ML-r²SCAN+rVV10 with HSE06 band edges predicts that Pb(111) on SrHfO3(001) (orthorhombic perovskite structure) has an n-SBH of 2.07 eV.
ML-r²SCAN+rVV10 with HSE06 band edges gives the Pb(111)/MgGa2O4(001) interface an n-SBH of 1.31 eV.
ML-r²SCAN+rVV10 with HSE06 band edges predicts that the Pt(001)/YF3(111) interface has an n-SBH of 5.18 eV.
ML-r²SCAN+rVV10 with HSE06 band edges gives Ca(111) on LaGaO3(100) (orthorhombic perovskite structure) an n-SBH of 1.26 eV.
ML-r²SCAN+rVV10 with HSE06 band edges predicts that the Cu(001)/Sn-ended CaSnO3(010) interface has an n-SBH of 1.37 eV.
ML-r²SCAN+rVV10 with HSE06 band edges gives the Hf(0001)/NaCl(001) interface an n-SBH of 1.93 eV.
ML-r²SCAN+rVV10 with HSE06 band edges predicts that the Cr(110)/SrO-ended SrTiO3(001) interface has an n-SBH of 0.27 eV.
ML-r²SCAN+rVV10 with HSE06 band edges predicts that the Rh(111)/WO3(010) interface has an n-SBH of 0.05 eV.